Estimates, from a fitted model

For each compound: ML-estimated θ_D [kelvin]; ML-estimated melting point [K]
Fe6 Ho1 Si6 = 600 1700
Ti3Al0.6Ga0.4 = 470 1700
Ag8 Ba1 Co2 Rb4 S9 = 180 1100
Ni1 Si2 Sm1 = 440 1800
cubic Co6 N1 W6 (#227) = 390 1900
ZnAgAs = 230 1000
Al1 Gd2 Ni9 = 370 1700
Nb2 O9 Pr2 = 400 1900
SnFe3N = 370 1300
LiCaRu2 = 280 1200
B1.012C0.088Rh = 510 1900
Pr2InNi2 = 230 1200
CuPb2 = 150 640
Nb3 Ru1 = 390 2200
TaCoSe4 = 210 1400
F-43m ScMn4Au = 330 1600